| compound | symmetry | system | method | remark | result |
|---|---|---|---|---|---|
| RbK2Sn2Cl7 | Imm2 | - | ML-HSE | - | estimated electronic band gap 2.3 eV |
| TaNi3 | I4/mmm, no. 139 | (112) surface | ML-r²SCAN | - | work function 4.9 eV |
| bilayer ScNbSe4 | - | - | ML-r²SCAN+rVV10 | this method failed a lab check | separation energy per unit area 0.32 J m-2 |
| Ra2BeSiF2 | P63/mmc, no. 194 | - | ML-HSE | - | estimated electronic band gap 0.7 eV |
| AuAlSi | P-3m1, no. 164 | - | ML-r²SCAN | - | formation enthalpy -0.1 eV/atom |
| Ba3CaH24C36O16 | P-1, no. 2 | - | ML-r²SCAN+rVV10 | - | hole eff. mass 13 m_0 |
| CsV(C2O4)2·6H2O | C2/m, no. 12 | - | ML-r²SCAN+U | - | formation enthalpy -1.3 eV/atom |
| film of platinum(111) on molybdenum trioxide (100) (molybdite type) | - | - | ML-r²SCAN+rVV10 | this method failed a lab check | interface separation energy 0.6 J m-2 |